Approximate values from a learned model for real and hypothetical materials (not first-principles results).

Li<sub>4</sub>Hf<sub>3</sub>S<sub>8</sub> (I4/m, #87)
functional: ML-r2SCAN meta-GGA
high-frequency dielectric constant: 6.5

CaSi(CO<sub>3</sub>)<sub>2</sub> (R-3, #148)
functional: ML-r²SCAN+U and HSE06
high-frequency dielectric constant: 2.7

RaSbO<sub>2</sub>Cl (Cmcm, #63)
functional: ML-r2SCAN meta-GGA
r2SCAN high-frequency relative permittivity: 3.8

Al<sub>6</sub>In<sub>2</sub>Sb<sub>4</sub>As<sub>3</sub>P (Ima2, #46)
functional: ML-r²SCAN and r²SCAN+rVV10
high-frequency dielectric constant: 10